Estimates, from a fitted model

Columns: ML-estimated hardness [gigapascals]; ML-estimated atomic volume Ω [Å³/atom]; ML-estimated heat conductivity [W/(m K)]; ML-estimated volume modulus [GPa]
Fe0.94Zn0.06Cu2GeSe4 = 2.79 21.8 2.32 64
Ta0.99Co0.01 = 1.28 18.06 49.7 198
ErB2N2 = 10.9 9.97 27.8 167
Pt3Si2 = 8.6 14.87 30.5 214
Ti0.66V0.34C = 32.5 9.93 26.8 254
Hf3Pb2 [#127] = 2.81 22.6 6.4 104
LaB2 = 11.8 14.05 30.1 127
Ni9S8 = 1.77 13.90 16.5 113
Ti0.82Ta0.03V0.07Al1.08 = 4.22 16.13 22.9 114
La2MgSn6Hg = 1.91 27.3 12.3 56
FeNiRuPt = 2.35 13.08 44.7 226
Rb7Fe4Te8 = 0.99 37.3 1.10 16.9
OsSi2 = 13.6 13.99 19.9 222
Zr5.95V0.595Cr0.255Te2.2 = 5.9 21.5 3.34 113
BaO6 [#221] = 1.61 15.85 1.18 25.1
YbMg2Si2 [P-3m1] = 5.3 20.8 4.69 63